Estimates from a network trained on simulations for materials that may not exist.

compound	symmetry	theory	spin polarisation of current [%]
Cr2RhSi	P4/mmm	ML-r2SCAN	4